| compound | space group | theory | density of states at the Fermi level [per eV per atom] |
|---|---|---|---|
| MgNbB2Ru6Pt | Pmmm | ML-r2SCAN | 0.72 |
| Zr$_{9}$V$_{3}$GaC$_{4}$ | P422 | ML-r2SCAN | 0.573 |